- rubidium lithium cobalt fluoride Rb₂LiCo₃F₁₀ (Pnn2, no. 34): ML-r2SCAN+U dE_g/dP -24 meV/GPa
- B₁₄H₁₄F₁₂O₆Zn (P1̄, no. 2): ML-r2SCAN+rVV10 dE_g/dP -36 meV/GPa
- Y₂BaSi₃O₁₀ (P2₁/m, no. 11): ML-r2SCAN dE_g/dP 52 meV/GPa
- ZrSbO₅ (Imma, no. 74): ML-r2SCAN+U dE_g/dP 10 meV/GPa
- LaPaSe4 (R-3m): ML-r2SCAN dE_g/dP -4 meV/GPa
- BeCdSSe (Cc, no. 9): ML-r2SCAN+rVV10 dE_g/dP 50 meV/GPa
- radium bismuth oxide RaBi₂O₄ (Cmcm, no. 63): ML-r2SCAN dE_g/dP -18 meV/GPa
- Na3N (P6/mmm): ML-r2SCAN dE_g/dP 82 meV/GPa
- rhodium aluminum sulfide RhAlS₃ (Pnma, no. 62): ML-r2SCAN dE_g/dP -13 meV/GPa
- Fe₂La₃NbP₆O₂₄ (P1, no. 1): ML-r2SCAN+U dE_g/dP -12 meV/GPa
- strontium copper niobium oxide Sr₂CuNb₅O₁₀ (Pma2, no. 28): ML-r2SCAN dE_g/dP 4 meV/GPa
- Zn₃O₉Se₂ (Cmcm, no. 63): ML-r2SCAN dE_g/dP 6 meV/GPa
- barium digermanate (Pnma, no. 62): ML-r2SCAN dE_g/dP 52 meV/GPa
- rubidium palladium carbide Rb₂PdC₂ (P3̄m1, no. 164): ML-r2SCAN dE_g/dP 25 meV/GPa
- Bi2ZnS4 (Fd-3m): ML-r2SCAN dE_g/dP 6 meV/GPa
- Fe(CH₄N₂S)₂(SCN)₂ (C2/m, no. 12): ML-r2SCAN+rVV10 dE_g/dP -31 meV/GPa
- GaMn₂BaSi₂O₉ (C2, no. 5): ML-r2SCAN+U dE_g/dP 1 meV/GPa
- BGGS (P1, no. 1): ML-r2SCAN dE_g/dP -58 meV/GPa
- CsAlGeBi₂O₇ (Pnma, no. 62): ML-r2SCAN dE_g/dP -12 meV/GPa
- copper cobalt fluoride CuCoF₃ (Pmma, no. 51): ML-r2SCAN+U dE_g/dP 3 meV/GPa
- Ta₄La₃Ca₆Cs₃O₂₂ (Pnma, no. 62): ML-r2SCAN dE_g/dP 3 meV/GPa
- chromium iron molybdenum oxide CrFeMoO₇ (P1̄, no. 2): ML-r2SCAN+U dE_g/dP -15 meV/GPa
- Ca4NiO6 (R-3c): ML-r2SCAN+U dE_g/dP 7 meV/GPa
- SrLiBSe₃ (P2₁/c, no. 14): ML-r2SCAN dE_g/dP -62 meV/GPa